Rough figures, taken from calculations and perturbed at random

approximate HSE06 run on corundum (Al₂O₃), Cl-Zr pair (Cl_O–Zr_Al) finished: ε(+/0) − E_v = 6.81 eV